Estimates for ideal, clean interfaces

P4/mmm MnPd(001) on I4/mmm Pt2Si(112) was studied in surrogate r2SCAN+rVV10, where its ideal work of separation (W_sep) equals 3.46 J m-2.
ZrGe2 (010) (Cmcm) on a Cs2S3 (010) (Cmc2_1) substrate was studied in surrogate r2SCAN+rVV10 (remark: this method failed a lab check: work of separation), where its ideal work of separation (W_sep) equals 0.74 J m-2.
PdGe (111) (Pnma) on a MgGeAs2 (110) (I-42d) substrate was studied in surrogate r2SCAN+rVV10 (remark: this method failed a lab check: work of separation), where its ideal work of separation (W_sep) equals 1.55 J m-2.
Within surrogate r2SCAN+rVV10, Fd-3m NdMg2(110) on P-3m1 MgCl2(0001) (remark: this method failed a lab check: work of separation) is found to have an ideal work of separation (W_sep) of 0.24 J m-2.
RhSi (110) (P2_13) on a Sb2Se3 (100) (Pnma) substrate was studied in surrogate r2SCAN+rVV10 (remark: this method failed a lab check: work of separation), where its ideal work of separation (W_sep) equals 0.7 J m-2.
P63/mmc Ru(0001) on P3221 SiO2(10-10) was studied in surrogate r2SCAN+rVV10 (remark: this method failed a lab check: work of separation), where its ideal work of separation (W_sep) equals 2.7 J m-2.
NbP (001) (I4_1md) on a SrPd2 (111) (Fd-3m) substrate was studied in surrogate r2SCAN+rVV10, where its ideal work of separation (W_sep) equals 2.34 J m-2.
LaSn3 (110) (Pm-3m) on a La2O3 (0001) (P-3m1) substrate was studied in surrogate r2SCAN+rVV10 (remark: this method failed a lab check: work of separation), where its ideal work of separation (W_sep) equals 1 J m-2.
P-3m1 ZrTe2(0001) on P4/mmm SrNb4O6(001) was studied in surrogate r2SCAN+rVV10, where its ideal work of separation (W_sep) equals 1.05 J m-2.
ThGe (100) (Fm-3m) on a Hf2Ge (101) (I4/mcm) substrate was studied in surrogate r2SCAN+rVV10, where its ideal work of separation (W_sep) equals 2.34 J m-2.
HfZrO4 (001) (P-1) [baddeleyite (001)] on a ZnSiN2 (010) (Pna2_1) substrate was studied in surrogate r2SCAN+rVV10, where its ideal work of separation (W_sep) equals 3.21 J m-2.
BaMoO3 (100) (Pm-3m) on a BaMoO4 (001) (I4_1/a) substrate was studied in surrogate r2SCAN+rVV10 (remark: this method failed a lab check: work of separation), where its ideal work of separation (W_sep) equals 1.51 J m-2.
Within surrogate r2SCAN+rVV10, LiF (100) (Fm-3m) on a FeP2 (101) (Pnnm) substrate is found to have an ideal work of separation (W_sep) of 0.39 J m-2.
Within surrogate r2SCAN+rVV10, Bi2MgO6 (100) (P4_2/mnm) on a BaNiO3 (11-20) (P6_3/mmc) substrate is found to have an ideal work of separation (W_sep) of 1.38 J m-2.
NbPd3 (101) (I4/mmm) on an In (110) (I4/mmm) substrate was studied in surrogate r2SCAN+rVV10, where its ideal work of separation (W_sep) equals 3.1 J m-2.
Sr3GeO (001) (Pnma) on an InAs (110) (F-43m) substrate was studied in surrogate r2SCAN+rVV10, where its ideal work of separation (W_sep) equals 1.27 J m-2.
Within surrogate r2SCAN+rVV10, PtSb (10-11) (P6_3/mmc) on an Al (110) (Fm-3m) substrate is found to have an ideal work of separation (W_sep) of 2.92 J m-2.
Within surrogate r2SCAN+rVV10, P63/mmc Cr2AlC(0001) on I-42m V3S(100) is found to have an ideal work of separation (W_sep) of 4.29 J m-2.
Within surrogate r2SCAN+rVV10, NiSi2 (111) (Fm-3m) on a Ca3SiO (110) (Pnma) substrate (remark: this method failed a lab check: work of separation) is found to have an ideal work of separation (W_sep) of 1.76 J m-2.
Within surrogate r2SCAN+rVV10, NdZn (100) (Pm-3m) on a Zr3GeO8 (001) (I-42m) substrate (remark: this method failed a lab check: work of separation) is found to have an ideal work of separation (W_sep) of 2.87 J m-2.
Fm-3m NdS(100) on I4/m Nb5Se4(110) was studied in surrogate r2SCAN+rVV10, where its ideal work of separation (W_sep) equals 1.02 J m-2.
Mg (10-10) (P6_3/mmc) on a Sr2NI (11-20) (R-3m) substrate was studied in surrogate r2SCAN+rVV10 (remark: this method failed a lab check: work of separation), where its ideal work of separation (W_sep) equals 0.65 J m-2.
Pmc21 ScAlN2(100) [wurtzite (11-20)] on Pmn21 AgCu2PS4(010) was studied in surrogate r2SCAN+rVV10, where its ideal work of separation (W_sep) equals 1.13 J m-2.
Within surrogate r2SCAN+rVV10, ZrSi (010) (Cmcm) on a Bi4Si3O12 (100) (I-43d) substrate (remark: this method failed a lab check: work of separation) is found to have an ideal work of separation (W_sep) of 1.22 J m-2.
Within surrogate r2SCAN+rVV10, Ta5N6 (0001) (P6_3/mcm) on a Nb5N6 (0001) (P6_3/mcm) substrate is found to have an ideal work of separation (W_sep) of 5.48 J m-2.
P63/mmc Ti2InN(10-10) on I4/m CsAgO(110) was studied in surrogate r2SCAN+rVV10 (remark: this method failed a lab check: work of separation), where its ideal work of separation (W_sep) equals 0.9 J m-2.
YGa2 (11-20) (P6/mmm) on a NbN (10-11) (P-6m2) substrate was studied in surrogate r2SCAN+rVV10, where its ideal work of separation (W_sep) equals 2.77 J m-2.
NbN (10-10) (P-6m2) on a Ga2Te5 (121) (I4/m) substrate was studied in surrogate r2SCAN+rVV10 (remark: this method failed a lab check: work of separation), where its ideal work of separation (W_sep) equals 0.64 J m-2.
CaZrO3 (010) (Pnma) on a K2MgH4 (001) (I4/mmm) substrate was studied in surrogate r2SCAN+rVV10, where its ideal work of separation (W_sep) equals 1.39 J m-2.
Pbcn Mo2C(111) on P-31m CdAs2O6(10-10) was studied in surrogate r2SCAN+rVV10 (remark: this method failed a lab check: work of separation), where its ideal work of separation (W_sep) equals 3.23 J m-2.
Within surrogate r2SCAN+rVV10, Y2C (0001) (R-3m) on a TmMg (110) (Pm-3m) substrate is found to have an ideal work of separation (W_sep) of 1.93 J m-2.
Rh(111) on SnO2-ended BaSnO3(001) (cubic perovskite structure) was studied in surrogate r2SCAN+rVV10 (remark: this method failed a lab check: a work of adhesion's change between two substrates), where its separation work equals 1.98 J m-2.